Estimated by a model fitted to DFT

| crystal | space group | case | method | remark | result |
|---|---|---|---|---|---|
| 2H-WSe2 | P63/mmc | Sc on W's site next to Ti on W's site | ML-predicted HSE | - | binding energy E_b (E_F at the VBM, > 0 is attractive) 0.64 eV |
| zinc-blende cadmium telluride | F4̄3m | cadmium-vacancy-assisted migration of cadmium-site scandium, -1 charge state | surrogate r²SCAN | - | migration barrier 1.21 eV |
| α-stannous oxide | - | yttrium–lanthanum defect pair (Y_Sn–La_Sn) | surrogate HSE | - | binding energy E_b (La_Sn′ + Y_Sn• → (La_Sn-Y_Sn)×, > 0 is attractive) 0.3 eV |
| HfZrO4 | Pc | Ga on O's site next to In on Hf's site, an ordered alloy | estimated HSE | - | binding energy E_b (Ga_O••• + In_Hf′ → (Ga_O-In_Hf)••, > 0 is attractive) 1.21 eV |
| HfSiO4 | I41/amd | Al on Si's site next to Mo on Si's site | estimated HSE | shallow levels aren't counted | donor ionization energy (+/0) 3.86 eV |
| α-quartz germania | P3₁21 | copper–vacancy defect pair (Cuᵢ–V_Ge) | ML-estimated HSE | - | binding energy E_b (neutral pair from neutral constituents, > 0 is attractive) 4.9 eV |
| monoclinic hafnia | P2₁/c | copper–vacancy defect pair (Cuᵢ–V_Hf) | surrogate HSE | - | binding energy E_b (V_Hf′ + Cuᵢ•• → (V_Hf-Cuᵢ)•, > 0 is attractive) 2.9 eV |
| zinc-blende gallium antimonide | F4̄3m | Pdᵢ migration, neutral | surrogate r²SCAN | - | migration barrier 0.32 eV |
| zinc-blende ZnSe | F4̄3m | tin–phosphorus defect pair (Sn_Zn–P_Zn) | ML-predicted HSE | - | binding energy E_b (P_Zn′ + Sn_Zn× → (P_Zn-Sn_Zn)′, > 0 is attractive) 0.44 eV |
| C | Fd-3m | Si on C's site next to interstitial N | ML-HSE | - | binding energy E_b (neutral pair from neutral constituents, > 0 is attractive) 0.29 eV |
| zinc-blende GaAs | F-43m | P on Ga's site next to interstitial Mn | ML-HSE | - | binding energy E_b (E_F at the CBM, > 0 is attractive) 0.81 eV |
| alpha-aluminum oxide | - | vanadium at an interstitial site paired with lithium at an interstitial site | estimated HSE | - | binding energy E_b (Liᵢ• + vanadiumᵢ• → (Liᵢ-vanadiumᵢ)••, > 0 is attractive) -0.07 eV |